| Formula | Space group | Functional | Intrinsic resistivity at 300 K [μΩ·cm] |
|---|---|---|---|
| Ba6Al2GaAgAs2N3 | #65 | ML-PBEsol | 83 |
| CaZn6Si4 | #187 | ML-r2SCAN | 32.4 |